Estimated by a model fitted to DFT

{"formula": "Nb3Ge(110) (Pm-3n) deposited on ZnTe(110) (F-43m)", "xc": "surrogate r2SCAN+rVV10", "remark": "this method failed a lab check: work of separation", "work of separation [J/m²]": 2.23}
{"formula": "RuB2(110) (Pmmn) deposited on NaTmS2(10-14) (R-3m)", "xc": "surrogate r2SCAN+rVV10", "remark": "this method failed a lab check: work of separation", "work of separation [J/m²]": 1.34}
{"formula": "Pmmn Cu3Sn(100) on Fm-3m Li2O(111)", "xc": "surrogate r2SCAN+rVV10", "remark": "this method failed a lab check: work of separation", "work of separation [J/m²]": 0.53}
{"formula": "YZn(111) (Pm-3m) deposited on CaGa4O7(20-1) (C2/c)", "xc": "surrogate r2SCAN+rVV10", "remark": "this method failed a lab check: work of separation", "work of separation [J/m²]": 3.27}